ML estimates for possibly hypothetical materials.

crystal, space group, theory, remark, highest zone-center phonon [cm-1]
Nb2PtSe7, No. 12, ML-r2SCAN meta-GGA, without LO-TO splitting, 295
Ca2LaRuO6, No. 4, ML-r2SCAN meta-GGA, without LO-TO splitting, 707
AuAlS2, Fmmm, ML-r2SCAN+rVV10, without LO-TO splitting, 473
Ba2CdO(O2)2, No. 139, ML-r2SCAN meta-GGA, without LO-TO splitting, 909
AgAuSeO2F6, P21/c, ML-r2SCAN meta-GGA, without LO-TO splitting, 922
NaPSeS, No. 15, ML-r2SCAN meta-GGA, without LO-TO splitting, 502
Co2HfSnO6, No. 143, ML-r2SCAN+U, without LO-TO splitting, 690
LaCuF6, No. 148, ML-r2SCAN meta-GGA, without LO-TO splitting, 558
Sr3Ga4O9, No. 155, ML-r2SCAN0, without LO-TO splitting, 826
Y2Al3InSn3O15, No. 14, ML-HSE06 hybrid DFT, without LO-TO splitting, 835
CdPdF6, No. 148, ML-r2SCAN meta-GGA, without LO-TO splitting, 599
SnSbPtO2F12, No. 2, ML-r2SCAN+rVV10, without LO-TO splitting, 1212
MgRuF6, No. 148, ML-r2SCAN+U, without LO-TO splitting, 646
BiPo2O5F, No. 156, ML-r2SCAN meta-GGA, without LO-TO splitting, 637
Na2Sn2Se3, C2/c, ML-r2SCAN+rVV10, without LO-TO splitting, 219
Ba2ScVO6, No. 225, ML-r2SCAN meta-GGA, without LO-TO splitting, 737